Surrogate-model predictions

compound & symmetry & system & method & remark & result \\
\hline
4H-silicon carbide & - & vacancy-mediated iodine diffusion on the carbon sublattice, -1 charge state & surrogate r2SCAN & - & migration barrier 4.35 eV \\
monoclinic hafnium oxide & #14 & arsenic–vacancy defect pair (As$_{\mathrm{O}}$–V$_{\mathrm{O}}$) & ML-predicted HSE06 & shallow levels aren't counted & (2-/3-) defect level below the bottom of the conduction band 0.1 eV \\